Estimated by a model fitted to DFT

| Formula | Theory | Remark | Result |
|---|---|---|---|
| Ba3SnO(111)/NiGe(101) stack | ML-predicted r²SCAN+rVV10 | - | work per unit area to separate the interface into two free surfaces 2 J/m2 |
| ErAs(100)/CuAl2(101) stack | ML-predicted r²SCAN+rVV10 | - | work per unit area to separate the interface into two free surfaces 1.39 J/m2 |
| Cmcm VB(010) on Pm-3m Cu3Au(110) | ML-predicted r²SCAN+rVV10 | - | work per unit area to separate the interface into two free surfaces 3.89 J/m2 |
| I-42d MgGeP2(001) on Pnma MgB4(101) | ML-predicted r²SCAN+rVV10 | - | work per unit area to separate the interface into two free surfaces 2.11 J/m2 |
| HoRh(100)/NbAs(103) stack | ML-predicted r²SCAN+rVV10 | - | work per unit area to separate the interface into two free surfaces 3.27 J/m2 |
| Pb(100)/δ-NbN(100) stack | ML-predicted r²SCAN+rVV10 | - | work per unit area to separate the interface into two free surfaces 1.05 J/m2 |
| MgPd(111)/YRh2(100) stack | ML-predicted r²SCAN+rVV10 | - | work per unit area to separate the interface into two free surfaces 2.94 J/m2 |
| ScB2(11-20)/V3Ge(100) stack | ML-predicted r²SCAN+rVV10 | - | work per unit area to separate the interface into two free surfaces 3.91 J/m2 |
| Pd(001) in contact with Ti-ended PbTiO3(100) | ML-predicted r²SCAN+rVV10 | this method failed a lab check: a work of adhesion's change between two substrates | reversible work per unit area to separate the interface into two free surfaces 1.4 J/m2 |
| La2O2S(01-11)/Sr2NI(10-11) stack | ML-predicted r²SCAN+rVV10 | - | work per unit area to separate the interface into two free surfaces 0.53 J/m2 |
| LaPt2(111)/MoSe2(0001) stack | ML-predicted r²SCAN+rVV10 | this method failed a lab check: work of separation | work per unit area to separate the interface into two free surfaces 1.27 J/m2 |
| P-3m1 Ag2F(10-10) on P21/c MoO2(100) | ML-predicted r²SCAN+rVV10 | - | work per unit area to separate the interface into two free surfaces 1.58 J/m2 |
| BaAg5(0001)/Ta5N6(0001) stack | ML-predicted r²SCAN+rVV10 | - | work per unit area to separate the interface into two free surfaces 1.95 J/m2 |
| Hf3AlN(001)/MgGeO3(11-1) stack | ML-predicted r²SCAN+rVV10 | this method failed a lab check: work of separation | work per unit area to separate the interface into two free surfaces 2.29 J/m2 |
| CoB(210)/Al(100) stack | ML-predicted r²SCAN+rVV10 | - | work per unit area to separate the interface into two free surfaces 3.38 J/m2 |
| Pb2OClF(010)/SnF4(001) stack | ML-predicted r²SCAN+rVV10 | - | work per unit area to separate the interface into two free surfaces 0.24 J/m2 |